# Estimates from a network trained on simulations

With ML-r²SCAN+rVV10, we obtain for triclinic C<sub>12</sub>H<sub>10</sub>Ho<sub>2</sub>O<sub>16</sub> [P-1] a shear modulus of 22.4 GPa. Calculations on GaPd3 [Pm-3m] with ML-DFT-r2SCAN yield a shear modulus of 46.4 GPa.